Machine-learning estimates, not calculations

{"compound": "Pm-3m YbPd(110) on I4/mmm Tb2O2Te(101)", "method": "estimated r2SCAN+rVV10", "remark": "this method failed a lab check: work of separation", "work of separation [J/m²]": 1.4}
{"compound": "monoclinic NbSe3(001)/cubic BaMoO3(110) stack", "method": "estimated r2SCAN+rVV10", "work of separation [J/m²]": 0.9}
{"compound": "zinc-blende BN(110)/orthorhombic MoO3(100) stack", "method": "estimated r2SCAN+rVV10", "work of separation [J/m²]": 0.9}
{"compound": "tetragonal FeNi(001)/cubic Mg2Si(110) stack", "method": "estimated r2SCAN+rVV10", "remark": "this method failed a lab check: work of separation", "work of separation [J/m²]": 2.7}
{"compound": "Sn(100) bonded to Sn-terminated orthorhombic perovskite-structured CaSnO3(010)", "method": "estimated r2SCAN+rVV10", "remark": "this method failed a lab check: a work of adhesion's change between two substrates", "work of separation [J/m²]": 1.1}
{"compound": "NiAs-type RhTe(10-10)/ReO3-type ScF3(110) stack", "method": "estimated r2SCAN+rVV10", "remark": "this method failed a lab check: work of separation", "work of separation [J/m²]": 0.3}
{"compound": "P63/mmc Mg(10-11) on R3c ZnSnO3(11-20)", "method": "estimated r2SCAN+rVV10", "remark": "this method failed a lab check: work of separation", "work of separation [J/m²]": 2.7}
{"compound": "Li(110) bonded to zircon-structured YVO4(110)", "method": "estimated r2SCAN+rVV10", "remark": "this method failed a lab check: a work of adhesion's change between two substrates", "work of separation [J/m²]": 1.3}